ML-RPBE predicts that a (001)-oriented surface of HfNbN (hafnium niobium nitride) (space group P4/nmm, tetragonal) has an adsorption energy of CO by RPBE of -0.6 eV. ML-r²SCAN+rVV10 predicts that WSi2N4 monolayer/Pt (111) has a unrelaxed work of separation of 0.6 J/m². ML-r²SCAN with HSE06 band edges gives Be on Ca's site in SrCaMgTeO6 (space group P-1) (remark: further charges may be stable) a transition level above valence band (+1/0) of 1.1 eV. ML-vdW-DF3-opt2 gives Sc3In6Ge3Sb2Te16 (space group P1) an estimated band gap of 0.0 eV.